SrCaSn (Pnma), Li atom occupying a Ca lattice site by ML-r2SCAN with HSE06 band edges (remark: further charges may be stable) → E(0/−1) - E_VBM 0.00 eV
Mg(OHfN)2 (P1), Ti on N's site by ML-r2SCAN with HSE06 band edges (remark: further charges may be stable) → E(0/−1) - E_VBM 3.12 eV
Li4TiO4 (P-1), Pd on Ti's site by ML-r2SCAN with HSE06 band edges (remark: further charges may be stable) → E(0/−1) - E_VBM 3.36 eV
Ag2Nb4O11 (R-3c), P atom occupying an O lattice site by ML-r2SCAN with HSE06 band edges (remark: further charges may be stable) → E(0/−1) - E_VBM 2.10 eV